* Rh$_{2}$ZnSn$_{4}$ in #166: ML-DFT-r2SCAN ΔE$_{f}$ -0.32 eV per atom
* Ag$_{5}$F in #8: ML-r2SCAN+rVV10 ΔE$_{f}$ -0.35 eV per atom